Estimated by a model fitted to DFT

Crystal & Space group & System & Functional & Migration barrier [eV] \\
\hline
zinc blende BAs & F$\bar{4}$3m, no. 216 & diffusion of interstitial Au, charge state +1 & estimated HSE06 hybrid DFT & 1.24 \\